Estimates for ideal, clean interfaces

formula; theory; remark; result
cubic NaBr(110) with a cubic Li(111) overlayer; ML-predicted r2SCAN+rVV10; this method failed a lab check: work of separation; interface separation energy 0.46 J/m2
triclinic Bi₄O₇(010) with a cubic Co(100) overlayer; ML-predicted r2SCAN+rVV10; this method failed a lab check: work of separation; interface separation energy 1.24 J/m2
P63/mmc PdTe(10-10) on R-3c Al2O3(0001); ML-predicted r2SCAN+rVV10; this method failed a lab check: work of separation; interface separation energy 0.46 J/m2
rhombohedral BaNiF₆(112̄0) with a cubic LaSb(100) overlayer; ML-predicted r2SCAN+rVV10; this method failed a lab check: work of separation; interface separation energy 2.7 J/m2
orthorhombic Pd₃S(110) with a tetragonal TiAlN₂(001) [rock salt (100)] overlayer; ML-predicted r2SCAN+rVV10; -; interface separation energy 2.58 J/m2
orthorhombic perovskite-type LaGaO₃(100)/La(001) interface; ML-predicted r2SCAN+rVV10; this method failed a lab check: a work of adhesion's change between two substrates; work of interfacial separation per unit area 2.16 J/m2
cubic TbAs(100) with a cubic SrHg(111) overlayer; ML-predicted r2SCAN+rVV10; -; interface separation energy 1.19 J/m2
cubic Na₂Se(111) with a cubic Li(100) overlayer; ML-predicted r2SCAN+rVV10; this method failed a lab check: work of separation; interface separation energy 0.44 J/m2
cubic SrS(100) with a tetragonal TiAl(001) overlayer; ML-predicted r2SCAN+rVV10; this method failed a lab check: work of separation; interface separation energy 1.19 J/m2
La(111) on Si2N2O(010) (sinoite structure); ML-predicted r2SCAN+rVV10; this method failed its lab check; work of interfacial separation per unit area 2.61 J/m2
TiN(001) on K-ended KMgF3(001) (cubic perovskite structure); ML-predicted r2SCAN+rVV10; this method failed a lab check: a work of adhesion's change between two substrates; work of interfacial separation per unit area 0.35 J/m2
trigonal SrMg₂Sb₂(0001) with an orthorhombic ZrGe(001) overlayer; ML-predicted r2SCAN+rVV10; this method failed a lab check: work of separation; interface separation energy 1.25 J/m2
I4/mcm Co2B(101) on F-43m AlAs(111)B; ML-predicted r2SCAN+rVV10; this method failed a lab check: work of separation; interface separation energy 2.43 J/m2
Ca(001) on Sc-ended ScB2(0001) (aluminium diboride structure); ML-predicted r2SCAN+rVV10; this method has passed no lab check, and failed one on pairs that react; work of interfacial separation per unit area 1.5 J/m2
Pm-3m LuPd(110) on Fm-3m HfC(100); ML-predicted r2SCAN+rVV10; -; interface separation energy 2.34 J/m2
monoclinic ZnSiO₃(110) with a hexagonal Zr(0001) overlayer; ML-predicted r2SCAN+rVV10; this method failed a lab check: work of separation; interface separation energy 2.6 J/m2